Rough figures, taken from calculations and perturbed at random

formula	space group	case	functional	energy lowering upon pairing, Ba_Hf(-2) + Ta_Hf(0) → Ba_Hf–Ta_Hf(-2) [eV]
monoclinic HfO2	P21/c	barium substituting for hafnium next to tantalum on the hafnium site	approximate HSE06	-0.06